Machine-learning estimates, not calculations

K(110) deposited on quartz-type SiO₂(0001); ML-predicted r²SCAN+rVV10 (remark: this method failed a lab check: a work of adhesion's change between two substrates); ideal work of separation (W_sep) 0.43 J/m2
P63/mmc Cd(0001) on I41/amd Sn(110); ML-predicted r²SCAN+rVV10; separation work 0.96 J/m2
film of SrTl(100) (Pm-3m) on YCo₅(10-10) (P6/mmm); ML-predicted r²SCAN+rVV10; separation work 2.72 J/m2
film of ScRh₃(110) (Pm-3m) on SiO₂(100) (P4₁2₁2); ML-predicted r²SCAN+rVV10 (remark: this method failed a lab check: work of separation); separation work 2.8 J/m2
film of InGaSb₂(112) (P-4m2) [zincblende (110)] on CdZnTe₂(112) (P-4m2) [zincblende (110)]; ML-predicted r²SCAN+rVV10; separation work 0.99 J/m2
film of Ti₂O(10-10) (P-3m1) on Na₃P(0001) (P6₃/mmc); ML-predicted r²SCAN+rVV10 (remark: this method failed a lab check: work of separation); separation work 1.37 J/m2
film of FeRh(100) (Pm-3m) on V₃Ge(100) (Pm-3n); ML-predicted r²SCAN+rVV10; separation work 4.36 J/m2
Mg(0001) deposited on N-ended tungsten carbide-type TaN(0001); ML-predicted r²SCAN+rVV10 (remark: this method has passed no lab check, and failed one on pairs that react); ideal work of separation (W_sep) 4.37 J/m2
film of Zr₅Ge₃(0001) (P6₃/mcm) on Al(111) (Fm-3m); ML-predicted r²SCAN+rVV10; separation work 2.69 J/m2
film of Ba₂ZrO₄(001) (I4/mmm) on BaS(100) (Fm-3m); ML-predicted r²SCAN+rVV10; separation work 0.41 J/m2
film of W(100) (Im-3m) on InAs(100) (F-43m); ML-predicted r²SCAN+rVV10 (remark: this method failed a lab check: work of separation); separation work 3.4 J/m2
Fd-3m Co3O4(100) on Pa-3 RuS2(100); ML-predicted r²SCAN+rVV10; separation work 2.06 J/m2
film of Cu₂MgSiS₄(010) (Pmn2₁) on HfS₂(0001) (P-3m1); ML-predicted r²SCAN+rVV10; separation work 0.31 J/m2
film of Pt₂Si(101) (I4/mmm) on W(111) (Im-3m); ML-predicted r²SCAN+rVV10; separation work 3.94 J/m2
P6/mmm LaCu2(0001) on R-3m Ba3V2O8(0001); ML-predicted r²SCAN+rVV10 (remark: this method failed a lab check: work of separation); separation work 0.52 J/m2
4H SiC(0001)B on P63/mmc K3Sb(0001); ML-predicted r²SCAN+rVV10; separation work 1.82 J/m2